These calculated values have been blurred a little, so none is exact

We ran approximate HSE06 on Ba on Hf's site next to Mg on Hf's site in monoclinic HfO2 in P21/c and found that its binding energy Eb for Fermi energy at the conduction band edge (energy cost of separating the pair) is -0.49 eV.